Rough figures, taken from calculations and perturbed at random

wurtzite GaN, Cd_Ga-Vac_Ga complex
functional: approximate HSE06 hybrid DFT
remark: Cd_Ga–v_Ga(0) can rearrange into a lower defect; the host may rearrange around Cd_Ga–v_Ga(0); Cd_Ga–v_Ga can rearrange into a lower defect
(0/2-) transition level above the valence band: 1.47 eV

alpha-Al2O3 [No. 167], Zr_Al-H_i complex
functional: approximate HSE06 hybrid DFT
(-/2-) double acceptor level above the valence band: 8.51 eV

zinc-blende GaP [No. 216], point defect N_P
functional: approximate HSE06 hybrid DFT
remark: at or just beyond a band edge in HSE06
(0/-) acceptor level above the valence band: 2.33 eV

4H-SiC [P63mc], Al on Si's site next to B on C's site
functional: approximate HSE06 hybrid DFT
(0/-) acceptor level above the valence band: 0.32 eV

beta-Ga2O3, C_O-Li_i complex
functional: approximate HSE06 hybrid DFT
remark: the host may rearrange around C_O–Li_i(+3)
(3+/+) transition level above the valence band: 1.98 eV

m-HfO2, C_O-Nb_Hf complex
functional: approximate HSE06 hybrid DFT
remark: C_O–Nb_Hf(+7) may not be converged; C_O–Nb_Hf(+5) may not be converged
(7+/5+) transition level above the valence band: 1.46 eV

m-ZrO2, C_O-Nb_Zr complex
functional: approximate HSE06 hybrid DFT
remark: the host may rearrange around C_O–Nb_Zr(+5); C_O–Nb_Zr(+5) may not be converged
(5+/3+) transition level above the valence band: 2.04 eV

hafnon (HfSiO4), Si_Hf-Vac_O complex
functional: approximate HSE06 hybrid DFT
(0/-) acceptor level above the valence band: 4.58 eV

rutile GeO2 [No. 136], point defect Ga_Ge
functional: approximate HSE06 hybrid DFT
(0/-) acceptor level above the valence band: 0.39 eV

zinc-blende BN, O_N-S_N complex
functional: approximate HSE06 hybrid DFT
(2+/0) transition level above the valence band: 4.45 eV

InGaZnO4 [P2/m], N on O's site next to N on O's site, an ordered alloy
functional: approximate HSE06 hybrid DFT
(-/2-) double acceptor level above the valence band: 2.72 eV

alpha-quartz SiO2 [No. 154], Hf_Si-Sn_Si complex
functional: approximate HSE06 hybrid DFT
(+/0) donor level above the valence band: 0.14 eV